Machine-learning estimates for possibly hypothetical materials (not simulated directly).

| Formula | Symmetry | System | Functional | Remark | Result |
|---|---|---|---|---|---|
| trigonal TlNi2S3 | P-3m1 | neutral S vacancy, S-rich | ML-r²SCAN+rVV10 | - | defect formation enthalpy ΔHf 2.2 eV |
| BL Co2TiTe2 | - | - | ML-r²SCAN+rVV10 | this method failed a lab check | separation work 0.39 J/m^2 |